Estimated by a model fitted to DFT

Within surrogate HSE, C on S's site next to Zn on W's site in 2H-WS2 (space group P63/mmc) (remark: shallow levels aren't counted) is found to have a transition level above valence band (-2/-3) of 1.38 eV.
The complex formed by a substitutional niobium impurity at the zinc site and interstitial carbon in ZnO (zinc monoxide) was studied in ML-estimated HSE, where its binding energy (positive if they attract) (Fermi level at the valence band's top) equals -2.46 eV.
The complex formed by a cobalt substitutional and interstitial vanadium in Si (elemental silicon) was studied in ML-predicted HSE, where its binding energy (positive if they attract) (between neutral defects) equals 1.51 eV.
Within ML-predicted HSE, the complex formed by a substitutional beryllium impurity at the silicon site and a substitutional indium impurity at the silicon site in beta-trisilicon tetranitride (space group P63/m, No. 176) is found to have a binding energy (positive if they attract) (Be_Si(0) + In_Si(+1) → Be_Si–In_Si(+1)) of 1.11 eV.
The complex formed by a substitutional arsenic impurity at the aluminum site and a substitutional chlorine impurity at the oxygen site in α-aluminum(III) oxide (space group R-3c, No. 167) was studied in estimated HSE, where its binding energy (positive if they attract) (Fermi level at the conduction band's bottom) equals 2.18 eV.
Ca on Ga's site next to interstitial Na in β-Ga2O3 (space group C2/m) was studied in surrogate HSE, where its binding energy (positive if they attract) (Ca_Ga(0) + Na_i(+1) → Ca_Ga–Na_i(+1)) equals 0.31 eV.
Within ML-predicted r²SCAN, H migration by the interstitial mechanism in ZnTe (space group F-43m) (zinc-blende, charge -1) is found to have a migration barrier of 0.85 eV.
The complex formed by a gallium substitutional and a magnesium substitutional in Ge (germanium) was studied in ML-estimated HSE, where its binding energy (positive if they attract) (Fermi level at the conduction band's bottom) equals -0.91 eV.
Within estimated HSE, the complex formed by a substitutional copper impurity at the boron site and a substitutional tin impurity at the boron site in h-boron nitride (space group P63/mmc, No. 194) (remark: shallow levels aren't counted) is found to have a transition level below conduction band (+1/0) of 4.58 eV.
The complex formed by a substitutional nitrogen impurity at the oxygen site and a substitutional phosphorus impurity at the zirconium site in monoclinic zirconium(IV) oxide (space group P21/c, No. 14) was studied in ML-estimated HSE (remark: shallow levels aren't counted), where its transition level above valence band (+5/+4) equals 1.04 eV.
Within estimated HSE, the complex formed by a substitutional titanium impurity at the calcium site and interstitial nitrogen in CaF2 (calcium difluoride) (space group Fm-3m, No. 225) is found to have a binding energy (positive if they attract) (Ti_Ca(+2) + N_i(+2) → Ti_Ca–N_i(+4)) of -1.05 eV.
Y on Ga's site next to interstitial Cu in wurtzite GaN (space group P63mc) was studied in ML-estimated HSE, where its binding energy (positive if they attract) (Y_Ga(0) + Cu_i(-1) → Y_Ga–Cu_i(-1)) equals 0.43 eV.
The complex formed by a substitutional beryllium impurity at the silicon site and a substitutional antimony impurity at the germanium site in zincblende Si0.5Ge0.5 (an ordered alloy) was studied in ML-estimated HSE, where its binding energy (positive if they attract) (Fermi level at the conduction band's bottom) equals 0.96 eV.
Within surrogate HSE, the complex formed by a substitutional scandium impurity at the indium site and a phosphorus vacancy in InP (indium monophosphide) (remark: shallow levels aren't counted) is found to have a transition level above valence band (+3/+1) of 0.19 eV.
Cl on Si's site next to vanadium (V, which isn't a vacancy) on Si's site in 4H-SiC (space group P63mc) was studied in surrogate HSE, where its binding energy (positive if they attract) (Cl_Si(+1) + vanadium_Si(0) → Cl_Si–vanadium_Si(+1)) equals 0.78 eV.
The complex formed by a substitutional yttrium impurity at the silicon site and a native oxygen interstitial in α-quartz silicon(IV) oxide was studied in surrogate HSE (remark: shallow levels aren't counted), where its transition level above valence band (+2/+1) equals 0.69 eV.
The complex formed by a substitutional arsenic impurity at the oxygen site and a substitutional carbon impurity at the oxygen site in tetragonal strontium titanium trioxide (space group I4/mcm, No. 140) was studied in estimated HSE (remark: shallow levels aren't counted), where its transition level above valence band (+5/+3) equals 2.04 eV.
Within ML-estimated HSE, the complex formed by a substitutional hafnium impurity at the yttrium site and a substitutional titanium impurity at the yttrium site in cubic yttrium sesquioxide (space group Ia-3, No. 206) is found to have a binding energy (positive if they attract) (Hf_Y(-1) + Ti_Y(-1) → Hf_Y–Ti_Y(-2)) of 0.08 eV.
O on Al's site next to interstitial O in rhombohedral LaAlO3 (space group R-3c) was studied in surrogate HSE, where its binding energy (positive if they attract) (Fermi level at the conduction band's bottom) equals 0.54 eV.
Within estimated HSE, La on Hf's site next to interstitial F in monoclinic HfO2 (space group P21/c) (remark: shallow levels aren't counted) is found to have a transition level above valence band (0/-2) of 1.69 eV.
Within surrogate HSE, Be on La's site next to Y on La's site in hexagonal La2O3 (space group P-3m1) is found to have a binding energy (positive if they attract) (between neutral defects) of 0.1 eV.
I migration by the vacancy mechanism in ZrSiO4 (space group I41/amd) (zircon-type, on O's site, paired with a vacancy of O, charge -1) was studied in surrogate r²SCAN, where its migration barrier equals 4.16 eV.
The complex formed by a substitutional chlorine impurity at the selenium site and interstitial chromium in 2H-tungsten(IV) selenide was studied in ML-estimated HSE, where its binding energy (positive if they attract) (Cl_Se(+1) + Cr_i(+1) → Cl_Se–Cr_i(+2)) equals -0.19 eV.
Migration of the Br(O)–V(O) pair in Y3Al5O12 (yttrium aluminium garnet) (space group Ia-3d, No. 230) (garnet, singly positive) was studied in surrogate HSE, where its migration barrier equals 3.55 eV.